Output of a DFT surrogate for known or invented materials (not simulated directly).

Calculations on the Sc_Te–Te_Sc double antisite in Sc4 Se1 Te3 (#65) (charge: 0) with ML-r2SCAN yield an energy to exchange two nearby atoms of 5.03 eV. Calculations on Mg2FeBAl2O8 (P2221) with ML-r2SCAN+U yield a bulk modulus of 200 GPa. With ML-r2SCAN+rVV10 with HSE06 band edges, we obtain for I4/mmm Bi2O2Te(103) on F-43m ZnTe(110) a valence offset (film less substrate) of -0.01 eV. Calculations on Cu1 Fe1 Li1 Nb1 Ni1 (#166) with ML-r2SCAN yield a plasma frequency of 2.84 eV. With ML-HSE06 + SOC, we obtain for Hg0.375Mg0.625Se0.0625Te0.9375/CdSe0.5625Te0.4375 on InSb(110) (remark: this method failed a lab check) an electron barrier from the first layer into the second of -0.48 eV. With ML-HSE06, we obtain for Co1 F18 Sb4 (#14) a predicted band gap of 4.42 eV. With ML-r2SCAN, we obtain for a film of NiP on SiGe(100) an interface energy of 1.06 J/m². With ML-r2SCAN+rVV10 with HSE06 band edges, we obtain for monolayer Sb2Te3 on V(110) (remark: this method failed a lab check) an electron barrier of -0.18 eV. Calculations on I4/mmm Ba3In2O6(001) on C2/m SrBi2O4(100) with ML-r2SCAN+rVV10 with HSE06 band edges yield a valence offset (film less substrate) of 0.13 eV. With ML-r2SCAN, we obtain for Cu alloyed with Te (T = 700 K) a free energy of segregation to grain boundaries of -0.93 eV. Calculations on Cs1 Rb1 Se1 Si1 Te2 (#12) with ML-r2SCAN+rVV10 yield an electron effective mass of 1.05 m_e. Calculations on Ru alloyed with Zr (T = 900 K) with ML-r2SCAN yield a free energy of segregation to grain boundaries of -0.60 eV. With ML-HSE06, we obtain for a-Te₀.₈₈Si₀.₁₂ (remark: a learned potential made the glass) a predicted gap without tail states of 1.30 eV. Calculations on a film of Ti₂Ga on c-BN(001) with ML-r2SCAN with HSE06 band edges (remark: this method failed a lab check) yield an electron barrier of 2.94 eV. With ML-HSE06 + SOC, we obtain for the GaAs/Al₀.₈₇₅Ga₀.₁₂₅As₀.₈₁₂₅P₀.₁₈₇₅ interface, pseudomorphic on GaAs(001) (remark: this method failed a lab check) an electron barrier from the first layer into the second of 0.06 eV. With ML-r2SCAN, we obtain for Cu2 S7 V2 (#1) (evaluated at temperature T = 300 K) an isotopically pure lattice thermal conductivity of 2.59 W/(m K).